ML-r2SCAN meta-GGA predicts that RuPt₄ [I4/m] has a phonon free energy at 200 K of -4.7 meV atom⁻¹.